Estimated by a model fitted to DFT

surrogate r2SCAN+rVV10 run on La₂O₂Te(102) (I4/mmm) grown on K₂MgH₄(001) (I4/mmm) finished: work of interfacial separation = 0.4 J m⁻²
surrogate r2SCAN+rVV10 run on LuPd(100) (Pm3̄m) grown on Co₂B(101) (I4/mcm) finished: work of interfacial separation = 4.5 J m⁻²
surrogate r2SCAN+rVV10 run on BN(0001) (P6₃/mmc) grown on Bi₂Se₃(0001) (R3̄m) finished: work of interfacial separation = 0.3 J m⁻²
surrogate r2SCAN+rVV10 run on Ca₂Ge(001) (Pnma) grown on RbF(100) (Fm3̄m) finished: work of interfacial separation = 0.6 J m⁻²
surrogate r2SCAN+rVV10 run on MoO₂(101̄) (P2₁/c) grown on LaPt₂(111) (Fd3̄m) finished: work of interfacial separation = 3 J m⁻²
surrogate r2SCAN+rVV10 run on Fd-3m MgIn2S4(100) on P4/nmm BaHI(001) finished: work of interfacial separation = 0.2 J m⁻²
surrogate r2SCAN+rVV10 run on Cr(110) (Im3̄m) grown on Ta₂C(101̄0) (P3̄m1) finished: work of interfacial separation = 5.4 J m⁻²
surrogate r2SCAN+rVV10 run on LaMg(110) (Pm3̄m) grown on LaRh₂(110) (Fd3̄m) finished: work of interfacial separation = 2.9 J m⁻²
surrogate r2SCAN+rVV10 run on Pm-3n V3Sb(110) on Pnma LaYO3(001) (remark: this method failed a lab check: work of separation) finished: work of interfacial separation = 2.5 J m⁻²
surrogate r2SCAN+rVV10 run on NbP(001) (I4₁md) grown on ScAl₃(100) (Pm3̄m) finished: work of interfacial separation = 3.8 J m⁻²
surrogate r2SCAN+rVV10 run on GaAs(110) (F4̄3m) grown on BaZnO₂(011̄2) (P3₁21) finished: work of interfacial separation = 1.3 J m⁻²
surrogate r2SCAN+rVV10 run on ZnTe(100) (F4̄3m) grown on RbCaF₃(100) (Pm3̄m) finished: work of interfacial separation = 0.6 J m⁻²
surrogate r2SCAN+rVV10 run on Sb₂Te(0001) (P3̄m1) grown on CuS(0001) (P6₃/mmc) finished: work of interfacial separation = 0.7 J m⁻²
surrogate r2SCAN+rVV10 run on AuSn(101̄0) (P6₃/mmc) grown on HoRh(111) (Pm3̄m) finished: work of interfacial separation = 2.8 J m⁻²
surrogate r2SCAN+rVV10 run on Pnma Co2Si(101) on P6/mmm VB2(10-11) finished: work of interfacial separation = 4.5 J m⁻²
surrogate r2SCAN+rVV10 run on PtSi(101) (Pnma) grown on Al(100) (Fm3̄m) finished: work of interfacial separation = 2.6 J m⁻²
surrogate r2SCAN+rVV10 run on P63/mmc C(0001) on Pm-3m TiRu(110) finished: work of interfacial separation = 1.3 J m⁻²
surrogate r2SCAN+rVV10 run on Pd(001) coating on TiC(110) (remark: this method has passed no lab check, and failed one on pairs that react) finished: work of separation (WoS) = 4.3 J m⁻²
surrogate r2SCAN+rVV10 run on NdGa₂(0001) (P6/mmm) grown on IrGe(101) (Pnma) finished: work of interfacial separation = 3.3 J m⁻²
surrogate r2SCAN+rVV10 run on NdTe(100) (Fm3̄m) grown on Ca₄Sb₂O(001) (I4/mmm) (remark: this method failed a lab check: work of separation) finished: work of interfacial separation = 1.1 J m⁻²
surrogate r2SCAN+rVV10 run on Tl(0001) coating on MgWO₄(010) (remark: this method failed a lab check: a work of adhesion's change between two substrates) finished: work of separation (WoS) = 0.4 J m⁻²
surrogate r2SCAN+rVV10 run on Fm-3m HgPo(110) on P63/mmc Tl(10-11) finished: work of interfacial separation = 1 J m⁻²
surrogate r2SCAN+rVV10 run on P21/m HfTe3(001) on Pnnm FeAs2(101) (remark: this method failed a lab check: work of separation) finished: work of interfacial separation = 0.9 J m⁻²
surrogate r2SCAN+rVV10 run on LaSn₃(100) (Pm3̄m) grown on MgAu(100) (Pm3̄m) finished: work of interfacial separation = 2.1 J m⁻²
surrogate r2SCAN+rVV10 run on Ru(0001) (P6₃/mmc) grown on FeSn(0001) (P6/mmm) finished: work of interfacial separation = 4.9 J m⁻²
surrogate r2SCAN+rVV10 run on NiSb(0001) (P6₃/mmc) grown on YTaO₄(010) (P2/c) (remark: this method failed a lab check: work of separation) finished: work of interfacial separation = 1.6 J m⁻²